Estimates from a network trained on simulations for real and hypothetical materials (not first-principles results)

Sr3MnHf2O9 [P-3m1] was studied in ML-HSE06 hybrid DFT, where its clamped-ion dielectric permittivity ε(∞) equals 4.54. Within ML-HSE06 hybrid DFT, Ca3Ge2As4 [P21/c] is found to have a clamped-ion dielectric permittivity ε(∞) of 9.8.